Machine-learning estimates, not calculations

Within surrogate r2SCAN+rVV10, hexagonal LiPd (0001) deposited on cuprite Cu$_{2}$O (110) (remark: this method failed a lab check: work of separation) is found to have a work of separation of 2.02 J/m².
K (110) on a β-NaFeO2-structured LiGaO$_{2}$ (100) substrate was studied in surrogate r2SCAN+rVV10 (remark: this method failed a lab check: a work of adhesion's change between two substrates), where its work of separation equals 1.14 J/m².
Within surrogate r2SCAN+rVV10, R3m GeTe(11-20) on I4/mmm Bi2O2Te(112) is found to have a work of separation of 0.53 J/m².
I4/mmm ZrAl3(001) on P6/mmm SrAg5(0001) was studied in surrogate r2SCAN+rVV10, where its work of separation equals 2.32 J/m².
Within surrogate r2SCAN+rVV10, body-centered cubic Mo (111) deposited on α-CaF$_{2}$ (110) (remark: this method failed a lab check: work of separation) is found to have a work of separation of 1.08 J/m².
cubic TmAu (111) deposited on B2 LiTl (110) was studied in surrogate r2SCAN+rVV10, where its work of separation equals 1.61 J/m².
Within surrogate r2SCAN+rVV10, P-31c Ti3O(0001) on Pm-3m Cu3Au(100) is found to have a work of separation of 4.42 J/m².
R-3m Y2C(10-14) on P63/mmc Ti2GaC(0001) was studied in surrogate r2SCAN+rVV10, where its work of separation equals 2.68 J/m².
monoclinic BiVO$_{4}$ (11-1) deposited on wurtzite-kesterite Ag$_{2}$ZnSiS$_{4}$ (010) was studied in surrogate r2SCAN+rVV10, where its work of separation equals 0.54 J/m².
orthorhombic Pd$_{3}$S (111) deposited on tetragonal Ti$_{5}$Te$_{4}$ (110) was studied in surrogate r2SCAN+rVV10, where its work of separation equals 1.79 J/m².
trigonal SiTe$_{2}$ (0001) deposited on B2 NdCd (100) was studied in surrogate r2SCAN+rVV10, where its work of separation equals 2.53 J/m².
Within surrogate r2SCAN+rVV10, Pm-3m PrCd(111) on Pnma Pt2Ge3(100) is found to have a work of separation of 3.03 J/m².
Within surrogate r2SCAN+rVV10, face-centered cubic Rh (111) deposited on cubic CoSi (111) is found to have a work of separation of 4.4 J/m².
Within surrogate r2SCAN+rVV10, bct In (110) deposited on hexagonal Hf$_{2}$S (10-10) is found to have a work of separation of 1.85 J/m².
Fm-3m Ca(111) on Pm-3m TbZn(110) was studied in surrogate r2SCAN+rVV10, where its work of separation equals 1.47 J/m².
Within surrogate r2SCAN+rVV10, P42/mnm SnO2(110) on P63mc CdSe(10-10) is found to have a work of separation of 1.02 J/m².
Sb (0001) on a N-terminated ε-Fe2N-structured Ta$_{2}$N (11−21) substrate was studied in surrogate r2SCAN+rVV10 (remark: this method has passed no lab check, and failed one on pairs that react), where its work of separation equals 0.63 J/m².
P21/m ZrTe3(001) on Pm-3m TmAu(110) was studied in surrogate r2SCAN+rVV10, where its work of separation equals 1.54 J/m².
Within surrogate r2SCAN+rVV10, A15 Nb$_{3}$Au (111) deposited on cubic BaF$_{2}$ (111) (remark: this method failed a lab check: work of separation) is found to have a work of separation of 1.44 J/m².
Within surrogate r2SCAN+rVV10, Ni (001) on a B-type pentoxide-structured Nb$_{2}$O$_{5}$ (111) substrate (remark: this method failed a lab check: a work of adhesion's change between two substrates) is found to have a work of separation of 1.71 J/m².
Nb (110) on a MnP-structured NiGe (210) substrate was studied in surrogate r2SCAN+rVV10 (remark: this method has passed no lab check, and failed one on pairs that react), where its work of separation equals 3.36 J/m².
Within surrogate r2SCAN+rVV10, cubic PdCu$_{3}$ (110) deposited on trigonal SrMg$_{2}$N$_{2}$ (0001) (remark: this method failed a lab check: work of separation) is found to have a work of separation of 1.83 J/m².
MgCu2-type YPt$_{2}$ (110) deposited on monoclinic Bi$_{2}$In$_{4}$S$_{9}$ (100) was studied in surrogate r2SCAN+rVV10 (remark: this method failed a lab check: work of separation), where its work of separation equals 1.24 J/m².
hexagonal VP (10-10) deposited on hexagonal AuSn (0001) was studied in surrogate r2SCAN+rVV10, where its work of separation equals 1.87 J/m².